Surrogate-model predictions

ML-predicted r²SCAN+rVV10 gives V-ended trivanadium silicide (001) (A15 type) with a vanadium (110) overlayer (remark: this method has passed no lab check, and failed one on pairs that react) an interfacial work of separation of 5.03 J/m2.

ML-predicted r²SCAN+rVV10 predicts that a silicon (100) [Fd$\bar{3}$m]/palladium diselenide (001) [Pbca] stack has an interfacial work of separation of 1.16 J/m2.

ML-predicted r²SCAN+rVV10 predicts that a Ti$_3$AlN (100) [Pm$\bar{3}$m]/BaAgP (10$\bar{1}$0) [P6$_3$/mmc] stack (remark: this method failed a lab check: work of separation) has an interfacial work of separation of 1.21 J/m2.

ML-predicted r²SCAN+rVV10 gives a CaZn$_2$P$_2$ (0001) [P$\bar{3}$m1]/indium monoselenide (0001) [R3m] stack an interfacial work of separation of 0.46 J/m2.

ML-predicted r²SCAN+rVV10 gives P-3m1 PtSe2(0001) on Fm-3m KBr(110) (remark: this method failed a lab check: work of separation) an interfacial work of separation of 0.27 J/m2.

ML-predicted r²SCAN+rVV10 gives Fm-3m Pt(111) on R-3m HgIn(01-12) an interfacial work of separation of 2.87 J/m2.

ML-predicted r²SCAN+rVV10 gives a HfIr$_3$ (100) [Pm$\bar{3}$m]/Co$_2$AlSi$_2$ (01$\bar{1}$1) [P$\bar{3}$m1] stack an interfacial work of separation of 5.53 J/m2.

ML-predicted r²SCAN+rVV10 gives an yttrium platinum antimonide (110) [F$\bar{4}$3m]/lanthanum scandate (001) [Pnma] stack an interfacial work of separation of 1.24 J/m2.

ML-predicted r²SCAN+rVV10 gives a gold (111) [Fm$\bar{3}$m]/copper(I) bromide (111)A [F$\bar{4}$3m] stack (remark: this method failed a lab check: work of separation) an interfacial work of separation of 1.13 J/m2.

ML-predicted r²SCAN+rVV10 predicts that P4mm PbTiO3(100) on Cmc21 Bi2GeO5(110) has an interfacial work of separation of 1.38 J/m2.

ML-predicted r²SCAN+rVV10 predicts that Fm-3m Ag(110) on R-3m Ba3As2O8(01-12) (remark: this method failed a lab check: work of separation) has an interfacial work of separation of 0.63 J/m2.

ML-predicted r²SCAN+rVV10 gives N-ended Ti$_3$AlN (001) (antiperovskite type) with an yttrium (0001) overlayer (remark: this method has passed no lab check, and failed one on pairs that react) an interfacial work of separation of 2.51 J/m2.

ML-predicted r²SCAN+rVV10 gives an yttrium hexaboride (110) [Pm$\bar{3}$m]/rhodium monotelluride (10$\bar{1}$0) [P6$_3$/mmc] stack an interfacial work of separation of 1.78 J/m2.

ML-predicted r²SCAN+rVV10 predicts that a barium orthoplumbate (112) [I4/mmm]/potassium trisulfide (110) [Cmc2$_1$] stack has an interfacial work of separation of 0.68 J/m2.

ML-predicted r²SCAN+rVV10 predicts that Cmce BaSiN2(010) on Pnma LaGaO3(100) has an interfacial work of separation of 0.68 J/m2.

ML-predicted r²SCAN+rVV10 predicts that an Y$_4$C$_5$ (110) [Pbam]/potassium (111) [Im$\bar{3}$m] stack has an interfacial work of separation of 0.74 J/m2.

ML-predicted r²SCAN+rVV10 gives P63/mcm Zr5Si3(10-10) on Cmcm ScGe2(021) an interfacial work of separation of 3.22 J/m2.

ML-predicted r²SCAN+rVV10 gives a ruthenium aluminide (110) [Pm$\bar{3}$m]/copper (111) [Fm$\bar{3}$m] stack an interfacial work of separation of 3.68 J/m2.

ML-predicted r²SCAN+rVV10 gives a gold (111) [Fm$\bar{3}$m]/CaZn$_2$P$_2$ (0001) [P$\bar{3}$m1] stack (remark: this method failed a lab check: work of separation) an interfacial work of separation of 1.28 J/m2.

ML-predicted r²SCAN+rVV10 predicts that a FeNi$_3$ (100) [Pm$\bar{3}$m]/tungsten (100) [Pm$\bar{3}$n] stack has an interfacial work of separation of 6 J/m2.

ML-predicted r²SCAN+rVV10 predicts that a magnesium silicide (110) [Fm$\bar{3}$m]/magnesium germanide (110) [Fm$\bar{3}$m] stack has an interfacial work of separation of 2.03 J/m2.

ML-predicted r²SCAN+rVV10 gives a ScPd$_3$ (100) [Pm$\bar{3}$m]/thorium (100) [Fm$\bar{3}$m] stack an interfacial work of separation of 3.62 J/m2.

ML-predicted r²SCAN+rVV10 predicts that a KInTe$_2$ (110) [I4/mcm]/silver aluminum selenide (110) [I$\bar{4}$2d] stack has an interfacial work of separation of 0.83 J/m2.

ML-predicted r²SCAN+rVV10 predicts that a cadmium cyanamide (01$\bar{1}$2) [R$\bar{3}$m]/bismuth oxybromide (001) [P4/nmm] stack has an interfacial work of separation of 0.31 J/m2.

ML-predicted r²SCAN+rVV10 predicts that a bismuth (0001) [R$\bar{3}$m]/LaRu$_2$ (111) [Fd$\bar{3}$m] stack has an interfacial work of separation of 1.86 J/m2.

ML-predicted r²SCAN+rVV10 predicts that a molybdenum phosphide (10$\bar{1}$0) [P$\bar{6}$m2]/lead sulfide (110) [Fm$\bar{3}$m] stack (remark: this method failed a lab check: work of separation) has an interfacial work of separation of 0.84 J/m2.

ML-predicted r²SCAN+rVV10 gives a lanthanum bismuthide (100) [Fm$\bar{3}$m]/ZrRu (100) [Pm$\bar{3}$m] stack an interfacial work of separation of 3.14 J/m2.

ML-predicted r²SCAN+rVV10 predicts that a barium metaniobate (010) [C222$_1$]/Sr$_2$PdO$_3$ (001) [Immm] stack has an interfacial work of separation of 0.63 J/m2.

ML-predicted r²SCAN+rVV10 gives a magnesium (0001) [P6$_3$/mmc]/gadolinium orthogallate (001) [Pnma] stack (remark: this method failed a lab check: work of separation) an interfacial work of separation of 1.37 J/m2.

ML-predicted r²SCAN+rVV10 predicts that a titanium nitride (100) [Fm$\bar{3}$m]/indium(I) bromide (010) [Cmcm] stack (remark: this method failed a lab check: work of separation) has an interfacial work of separation of 0.52 J/m2.

ML-predicted r²SCAN+rVV10 predicts that a tantalum diboride (10$\bar{1}$1) [P6/mmm]/NbRh$_3$ (110) [Pm$\bar{3}$m] stack has an interfacial work of separation of 4.2 J/m2.

ML-predicted r²SCAN+rVV10 gives F-43m InSb(111)A on Fm-3m SnTe(111) an interfacial work of separation of 0.63 J/m2.